Please note that all values here are machine-learned estimates of the indicated method's results, not actual calculations or measurements. Some random noise has been added.

The ML-predicted HSE06 interstitial detachment energy (cost of moving the added interstitial far from the cluster, all species neutral) for a single Te4V defect in Si (Fd-3m) after capturing Au at an interstitial site is 1.0 eV.
Turning to an empty Si lattice site paired with Na at a site normally held by Si at nearest-neighbour distance in SiGe, ordered as zinc blende (the real alloy is random), the ML-predicted HSE06 pair binding energy (energy of the isolated neutral defects minus that of the neutral pair) amounts to 2.3 eV.
For reference, the ML-predicted HSE06 defect binding energy (pair and separate parts all uncharged, positive means bound) for an interstitial Cl atom as a nearest neighbour of the Zr_Si substitutional defect in silicon is 2.29 eV.
ML-predicted r2SCAN predicts the interfacial segregation energy for amorphous Nb2O5 on Si(001) with a single Cu interstitial at the interface (remark: an idealized interface; a learned potential made the glass) to be about -1.5 eV.
Next is an interface between Zr5Ge3 and Si(001) containing an extra Co atom between lattice sites (remark: an idealized interface), where ML-predicted r2SCAN puts the best-site segregation energy at -3.8 eV.
Next is the N_O substitutional defect and one Fe atom in place of a host Sn atom side by side in rutile SnO2, where ML-predicted HSE06 puts the binding energy (separated minus paired, all defects neutral) at 1.27 eV.
The value we adopt for the ML-predicted r2SCAN solute segregation energy (energy with the dopant at its preferred interface site less that with it in the semiconductor) of the Al_i defect at the buried interface of ScGe-covered Ge(111) (remark: an idealized interface) is -1.8 eV.
Next is a single Mo interstitial directly beside P on the Ge sublattice in germanium, where ML-predicted HSE06 puts the pair binding energy (energy of the isolated neutral defects minus that of the neutral pair) at about 0.7 eV.
In the ML-predicted r2SCAN description of a single Pd interstitial in the interfacial region of RhSn2/Si(001) (remark: an idealized interface), the segregation energy (minimum dopant energy over interface sites minus its energy within the semiconductor) is -1.76 eV.
Using ML-predicted r2SCAN+rVV10, we find that the work of separation (relaxed, with the impurity staying on whichever surface gives the lower energy) for MgB-ended aluminium diboride-type MgB2(10-14) covered first with a sheet density of 1.9e14 Si atoms per cm² and then with Al(111) (remark: this method has passed no lab check, and failed one on pairs that react) is 1.96 J/m2.
In the ML-predicted r2SCAN description of Ag(111) deposited over C at a coverage of 1/3 ML on ZrO2-ended BaZrO3(001) (cubic perovskite structure) (remark: not checked against measurements), the interfacial work of separation is 0.37 J/m2.
ML-predicted r2SCAN puts the work of separation for a film of Sn(100) on fluorite-type CoSi2(111) with H at a dose of 9.8e14 cm^-2 at the interface (remark: not checked against measurements) at 0.21 J/m².
Result for Ta on the Si sublattice and one B atom in place of a host Si atom side by side in Si3N4, ML-predicted HSE06 level, pair stabilization energy (energy saved by combining two neutral defects into a neutral complex): 4.3 eV.
Within ML-predicted HSE06, the defect-pair binding energy for one Zn atom in an interstitial position immediately neighbouring Cd substituting for Ge in SiGe, ordered as zinc blende (the real alloy is random) (remark: all defects neutral) comes to about 1.8 eV.
The interfacial segregation energy for an interstitial S atom at the interface of ScNiGa2 (relaxed from COD 1522446) on Si(001) (remark: an idealized interface), according to ML-predicted r2SCAN, is about -2.7 eV.
ML-predicted r2SCAN segregation energy for Hf at an interstitial site at the SiGe(110) face beneath a layer of TaB (remark: an idealized interface): about -2.28 eV.
In the ML-predicted HSE06 description of the nearest-neighbour pair of one Br atom in place of a host O atom and Bi substituting for O in rutile GeO2, the complex binding energy (sum of the two neutral formation energies minus that of the neutral pair) is about 1.8 eV.
If ML-predicted HSE06 is used for the 1NN complex of Na occupying one Ge site with substitutional Mg in germanium, the resulting neutral-pair binding energy is 2.31 eV.
